Properties predicted by machine learning for materials that may not exist (not simulated directly).

Ca2Zn7InNi [P-3m1]
functional: ML-r2SCAN meta-GGA
universal anisotropy: 4

Ba4LaZnGa5 [P-6m2]
functional: ML-r2SCAN meta-GGA
universal anisotropy: 0.21

Ga4Te2S7O2 [P213]
functional: ML-r²SCAN+rVV10
universal anisotropy: 0.26

I2Co5Al [Imm2]
functional: ML-r2SCAN meta-GGA
universal anisotropy: 2.2

Ni3Pd2RhSe8 [F-43m]
functional: ML-r2SCAN meta-GGA
universal anisotropy: 0.11

C6H6N2O8U [Pc]
functional: ML-r²SCAN+rVV10
universal anisotropy: 3

La4Ti2In3Co4Ge3 [C2]
functional: ML-r2SCAN meta-GGA
universal anisotropy: 0.6

BaAg2Si6 [P4/mmm]
functional: ML-r2SCAN meta-GGA
universal anisotropy: 1.2